We used a machine-learned model to estimate what the named method would give for every value below; these are not calculations or measurements. Some random noise has been added.

When LaAlO3(10-14) coated with Mo(110), with 8.6 atoms/nm² of hydrogen at the boundary (remark: not checked against measurements) is treated with surrogate r2SCAN, the relaxed work of adhesion is 1.1 J/m2.
The surrogate r2SCAN+rVV10 interfacial work of separation (both surfaces relaxed, impurity retained by the one that binds it more strongly) for the Re(0001)/NbN(001) boundary decorated with hydrogen impurities at 4.1e14 cm⁻² (remark: this method has passed no lab check, and failed one on pairs that react) is about 2.4 J/m2.
Applied to silicon occupying one S site and one molybdenum atom in place of a host W atom on neighbouring sites in single-layer WS2, surrogate HSE06 gives the binding energy (neutral pair relative to its separate neutral parts, positive if bound) as 1.3 eV.
Turning to the NiSi/Ge(111) interface with the tin-on-Ge substitution (remark: an idealized interface), the surrogate r2SCAN interfacial segregation energy amounts to 0.0 eV.
Based on surrogate HSE06, the E_bind (positive means attraction) for neutral pair from neutral constituents for the (Cr_Ge–Al_Ge) defect complex in zinc-blende Si0.5Ge0.5 (No. 216, modeled as an ordered alloy) is estimated at -0.03 eV.
The surrogate r2SCAN functional places the interface segregation energy for the Hf3Ge2/Si(100) heterointerface hosting an interstitial oxygen atom (remark: an idealized interface) at about -2.1 eV.
Surrogate r2SCAN | phosphorus on a host lattice site at the plane of contact between TiAl and SiGe(110) (remark: an idealized interface) | segregation energy (best interface site versus semiconductor bulk, negative values favour pile-up) | -1.2 eV
Method: surrogate r2SCAN; property: segregation energy (best interface site versus semiconductor bulk, negative values favour pile-up); structure: the Ir2Si (Co2Si type)/Si(111) heterointerface hosting nitrogen on a host lattice site (remark: an idealized interface); value: about -1.3 eV.
Based on surrogate r2SCAN, the film-substrate work of separation (including relaxation, with the impurity remaining on the surface where it is more stable) for VSi-terminated V3Si(001) coated with In(101), with boron at an areal density of 2.8 nm^-2 at the boundary (remark: not checked against measurements) is estimated at about 1.8 J/m2.
As for a Sc–F defect pair (Sc<sub>i</sub>–F<sub>i</sub>) in Si, the association energy (energy released on pairing) for neutral defects with surrogate HSE06 comes out at 1.07 eV.
